Calculated results with some random noise added

According to approximate hybrid DFT (HSE06), V_Al-Mg_Al in w-aluminum nitride (remark: Mg_Al–v_Al can rearrange into a lower defect) has a triple acceptor level (2-/3-) above Ev of 2.66 eV. At the approximate hybrid DFT (HSE06) level, P_C-Be_Si in 4H-silicon carbide shows a donor level (+/0) above Ev of -0.16 eV. According to approximate hybrid DFT (HSE06), Ga on As's site next to Te on As's site in zinc-blende GaAs [F-43m] has an acceptor level (0/-) above Ev of -0.01 eV. At the approximate hybrid DFT (HSE06) level, O on As's site next to interstitial H in zinc-blende AlAs [F-43m] (remark: the host may rearrange around O_As–H_i(-2); at or just beyond a band edge in HSE06) shows a transition level (0/2-) above Ev of 1.6 eV. At the approximate hybrid DFT (HSE06) level, V_Cd-I_Te in zinc-blende cadmium telluride shows a transition level (+/-) above Ev of 0.1 eV. At the approximate hybrid DFT (HSE06) level, F_i-C_N in wurtzite gallium nitride [P63mc, No. 186] (remark: C_N–F_i(+1) can rearrange into a lower defect; the host may rearrange around C_N–F_i(+1); C_N–F_i can rearrange into a lower defect) shows a donor level (+/0) above Ev of 0.79 eV. At the approximate hybrid DFT (HSE06) level, Li_i-S_O in β-gallium oxide [C2/m, No. 12] (remark: S_O–Li_i(+5) may not be converged) shows a transition level (5+/3+) above Ev of 1.24 eV. According to approximate hybrid DFT (HSE06), Ge on In's site next to N on O's site in bixbyite In2O3 [Ia-3] (remark: the host may rearrange around Ge_In–N_O(+5); Ge_In–N_O(+5) may not be converged) has a transition level (5+/3+) above Ev of 0.36 eV. At the approximate hybrid DFT (HSE06) level, the point defect N_i in monoclinic hafnium oxide (remark: N_i can rearrange into a lower defect) shows a donor level (+/0) above Ev of 2.62 eV. At the approximate hybrid DFT (HSE06) level, interstitial H next to interstitial O in cubic Y2O3 [Ia-3] shows a transition level (+/-) above Ev of 1.97 eV. At the approximate hybrid DFT (HSE06) level, the point defect Mg_Ti in rutile titanium dioxide (remark: sensitive to the host's soft mode) shows a transition level (0/2-) above Ev of 0.71 eV. At the approximate hybrid DFT (HSE06) level, As_Ge-Al_Ge in tetragonal germanium dioxide (remark: at or just beyond a band edge in HSE06) shows a transition level (0/2-) above Ev of 3.86 eV.